Neural-network predictions for materials that may not exist (not simulated directly):

With ML-r2SCAN+rVV10 with HSE06 band edges, we obtain for Ta2Se/single-layer PbI2 (remark: this method failed a lab check) an n-type barrier height of -0.3 eV.
With ML-r2SCAN+rVV10 with HSE06 band edges, we obtain for RhTe2/single-layer PbI2 (remark: this method failed a lab check) an n-type barrier height of 0.8 eV.
Calculations on Ti(0001)/single-layer ZrSe2 with ML-r2SCAN+rVV10 with HSE06 band edges (remark: this method failed a lab check) yield an n-type barrier height of 0.4 eV.
Calculations on monolayer ZrS2 on Ta2Se with ML-r2SCAN+rVV10 with HSE06 band edges (remark: this method failed a lab check) yield an n-type barrier height of 0.3 eV.